formula, theory, remark, result
glassy Si0.66B0.34O1.423N0.271, ML-r2SCAN+rVV10, a learned potential made the glass, formation energy -2.48 eV/atom
diiron boride (001) [I4/mcm] on top of Rb2P3(111) [Fmmm], ML-r2SCAN+rVV10 with HSE06 band edges, this method failed a lab check, electron barrier 0.87 eV